melt-quenched amorphous 62.1SiO₂-28.3La₂O₃-9.7Al₂O₃ (mol%)
functional: ML-r2SCAN
remark: a learned potential made the glass
predicted energy gap including band tails: 4.51 eV

SrCaZnSb2 (Cmc21), (131) surface
functional: ML-r²SCAN+rVV10
surface formation energy: 0.79 J/m2

Mg4BeZnNiO7 (R3m)
functional: ML-r²SCAN+U
modulus of rigidity: 101 GPa

orthorhombic Ba₂Cu₃AgAs₄ (Pmm2)
functional: ML-r2SCAN
modulus of rigidity: 32.0 GPa

Ag (111)/monolayer WS₂
functional: ML-r²SCAN+rVV10 with HSE06 band edges
remark: this method failed a lab check
n-type SBH: 0.42 eV

Sr7MgCr8O32 (P1)
functional: ML-r2SCAN
formation enthalpy: -2.53 eV per atom

orthorhombic lutetium pyrogermanate (Pbcm)
functional: ML-r2SCAN
average electron effective mass: 0.41 mₑ

Li3La2YPd18 (P4/mmm)
functional: ML-PBEsol
bulk resistivity at room temperature: 23.1 μΩ·cm

crystalline W₃TiN₄/a-Al₂O₃ stack, with 2 interfacial O atoms per nm²
functional: ML-r2SCAN
remark: a learned potential made the glass; this method failed a lab check
effective work function (EWF): 4.16 eV

rhombohedral K₈ZrPd₆Se₁₅ (R-3m)
functional: ML-HSE06
predicted E_gap: 1.34 eV

tetragonal K₂Na₂TeS (P4mm), evaluated at temperature T = 300 K
functional: ML-r²SCAN+rVV10
k_L (no isotope scattering): 1.62 W/m-K

monoclinic Al₆Ag₆Te₉S₂O (P2₁), V_{Ag}⁰, Ag-rich conditions
functional: ML-r²SCAN+rVV10
ΔE_f: 0.46 eV